Predictions of a model fitted to DFT for possibly hypothetical materials (not simulated directly).

interface of GaP0.9375Sb0.0625 with Al0.875Ga0.125As grown on GaAs(110); ML-HSE06 + spin-orbit coupling (remark: this method failed a lab check); valence band discontinuity ΔEv (positive if higher in GaP0.9375Sb0.0625): 0.33 eV